an ML model of a dielectric-dependent hybrid with spin–orbit coupling gives the interface of LaLuO3 with BiScO3, coherently strained to (001)-oriented LaLuO3 (remark: this method failed a lab check) a VBO (LaLuO3 − BiScO3) of -0.38 eV. ML-HSE06 with spin–orbit coupling gives AlAs/In0.625Al0.375As0.4375P0.5625 on MgS0.8125Se0.1875(110) (remark: this method failed a lab check) a CBO (In0.625Al0.375As0.4375P0.5625 − AlAs) of -0.02 eV. ML-r2SCAN with hybrid band edges gives a-In2Ti2O7 on top of 4H-SiC (remark: a learned potential made the glass; this method failed a lab check) an electron tunneling barrier of -0.78 eV. ML-DFT-r2SCAN gives the (113) surface of SrPdCd2 (space group Cmcm) an E_vac − EF of 3.32 eV. ML-DFT-r2SCAN predicts that the O–Ge exchange defect in tetragonal Ge1 O5 Sr3 (space group P4/ncc) (charge: 0) has a formation energy of a close antisite pair of 8.65 eV. ML-DFT-r2SCAN predicts that a (010) slab of triclinic Ge2 P1 Se3 (space group P-1) has an IP of 5.25 eV. ML-r2SCAN+rVV10 gives the cubic SrHg (110)/cubic Ge (110) interface (remark: this method failed a lab check) a work of separation of 1.80 J/m^2. ML-r2SCAN with HSE06 band edges gives V on Ga's site in Y3Ga5O12 (space group Ia-3d) (remark: further charges may be stable) a (0/−1) level relative to the valence band maximum of 4.93 eV.